Estimated by a model fitted to DFT

Crystal; Theory; Remark; Work of separation [J/m²]
hexagonal Mo2GaC(0001)/hexagonal MoTe2(0001) interface; ML-r2SCAN+rVV10; this method failed a lab check: work of separation; 1.96